Predictions of a model fitted to DFT for known or invented materials (not simulated directly)

With ML-r2SCAN+rVV10, we obtain for K4HgAs2 (No. 166) a splitting between the lowest and second-lowest conduction bands of 1.7 eV.
With ML-r²SCAN, we obtain for Cs6Li9La2AlO12 (Ibam) a splitting between the lowest and second-lowest conduction bands of 0.1 eV.
Calculations on C6H6CdN10O2Se (No. 2) with ML-r2SCAN+rVV10 yield a splitting between the lowest and second-lowest conduction bands of 0.0 eV.
With ML-r2SCAN+rVV10, we obtain for Ag2ZnCl4 (No. 121) a splitting between the lowest and second-lowest conduction bands of 2.9 eV.
With ML-r²SCAN, we obtain for CaP2O6 (No. 162) a splitting between the lowest and second-lowest conduction bands of 1.0 eV.
With ML-r2SCAN+rVV10, we obtain for Rb2CdHgBr3Cl3 (No. 54) a splitting between the lowest and second-lowest conduction bands of 0.6 eV.
Calculations on C12H18Br3NO2Si2Ti (No. 2) with ML-r2SCAN+rVV10 yield a splitting between the lowest and second-lowest conduction bands of 0.0 eV.
Calculations on InTa3O9 (No. 12) with ML-r²SCAN yield a splitting between the lowest and second-lowest conduction bands of 0.4 eV.
Calculations on Cd2H2SeSF2 (No. 2) with ML-r2SCAN+rVV10 yield a splitting between the lowest and second-lowest conduction bands of 1.6 eV.
With ML-r2SCAN+rVV10, we obtain for SrMgS2 (P4/nmm) a splitting between the lowest and second-lowest conduction bands of 0.2 eV.
With ML-r2SCAN+rVV10, we obtain for Cs2Zn3SiP4 (No. 21) a splitting between the lowest and second-lowest conduction bands of 1.1 eV.
Calculations on C6H6AgClO4 (No. 63) with ML-r2SCAN+rVV10 yield a splitting between the lowest and second-lowest conduction bands of 0.0 eV.
With ML-r²SCAN, we obtain for Be2ZnN2 (No. 12) a splitting between the lowest and second-lowest conduction bands of 1.9 eV.
With ML-r2SCAN+rVV10, we obtain for Hg2SICl (No. 12) a splitting between the lowest and second-lowest conduction bands of 1.0 eV.
Calculations on Mo5H13Cl3As2Pb (No. 4) with ML-r2SCAN+rVV10 yield a splitting between the lowest and second-lowest conduction bands of 0.1 eV.
Calculations on InHBr2 (No. 166) with ML-r²SCAN yield a splitting between the lowest and second-lowest conduction bands of 1.6 eV.
With ML-r2SCAN+rVV10, we obtain for Cs5HBr4 (No. 139) a splitting between the lowest and second-lowest conduction bands of 0.3 eV.
Calculations on Li5AtBr4 (No. 12) with ML-r2SCAN+rVV10 yield a splitting between the lowest and second-lowest conduction bands of 1.1 eV.
With ML-r²SCAN, we obtain for Ca6Zr5Ti3Al2Cd4O30 (P-1) a splitting between the lowest and second-lowest conduction bands of 0.1 eV.
With ML-r²SCAN, we obtain for SrPbS2 (P4/nmm) a splitting between the lowest and second-lowest conduction bands of 0.0 eV.
Calculations on LuTaO4 (No. 12) with ML-r²SCAN yield a splitting between the lowest and second-lowest conduction bands of 0.3 eV.
Calculations on CsIBr2 (No. 62) with ML-r2SCAN+rVV10 yield a splitting between the lowest and second-lowest conduction bands of 0.0 eV.
With ML-r²SCAN, we obtain for Hf3O5(SeO3) (P1) a splitting between the lowest and second-lowest conduction bands of 0.3 eV.
Calculations on C4H10SrN2O5 (No. 2) with ML-r2SCAN+rVV10 yield a splitting between the lowest and second-lowest conduction bands of 0.1 eV.
With ML-r²SCAN, we obtain for KZnPO4 (No. 4) a splitting between the lowest and second-lowest conduction bands of 1.6 eV.
With ML-r2SCAN+rVV10, we obtain for Sr14Ge8TeS28 (No. 12) a splitting between the lowest and second-lowest conduction bands of 0.1 eV.
Calculations on Y2(SO4)3 (No. 15) with ML-r²SCAN yield a splitting between the lowest and second-lowest conduction bands of 0.0 eV.
With ML-r²SCAN, we obtain for CaSi2WO8 (Cmmm) a splitting between the lowest and second-lowest conduction bands of 0.9 eV.
With ML-r²SCAN, we obtain for RaBON (No. 29) a splitting between the lowest and second-lowest conduction bands of 0.4 eV.
Calculations on Mg6Sb2PN (No. 225) with ML-r²SCAN yield a splitting between the lowest and second-lowest conduction bands of 0.0 eV.
Calculations on KLaMgSe3 (No. 63) with ML-r2SCAN+rVV10 yield a splitting between the lowest and second-lowest conduction bands of 0.2 eV.
With ML-r2SCAN+rVV10, we obtain for RbNaLiBr3 (No. 63) a splitting between the lowest and second-lowest conduction bands of 1.3 eV.